The numbers that follow are not calculations or measurements: all are machine-learned estimates of what the specified method would give. Some random noise has been added.

If you need the segregation energy (final minus initial energy as the dopant leaves the semiconductor interior for the best interface site) for Au at an interstitial site at the palladium monogermanide/silicon(111) interface (remark: an idealized interface), ML-DFT (r2SCAN) gives about -1.9 eV.
In this work, the segregation energy (best interface site versus semiconductor bulk, negative values favour pile-up) for the tungsten digermanide (MoSi2 type)/silicon(100) interface with the Be-on-Si substitution (remark: an idealized interface) at the ML-DFT (r2SCAN) level is -1.3 eV.
With the ML-DFT (r2SCAN) functional, the dopant segregation energy for an interstitial Zr atom where YPb₂ meets silicon(100) (remark: an idealized interface) works out to -1.7 eV.
ML-DFT (r2SCAN) interfacial dopant segregation energy for one Co atom in an interstitial position at the interface between ScIr₂ and SiGe(110) (remark: an idealized interface): -1.9 eV.
